Values estimated by a neural network for known or invented materials (not simulated directly):

With ML-r²SCAN with HSE06 band edges, we obtain for the interface between YRh₂ and O-terminated diamond(100) (remark: this method failed a lab check) a hole barrier height of 1.58 eV.